# A fitted model's guesses for possibly hypothetical materials (not first-principles results)

- intermetallic ErGaIn2 (No. 123): ML-r2SCAN+rVV10 bulk modulus B_0 71 GPa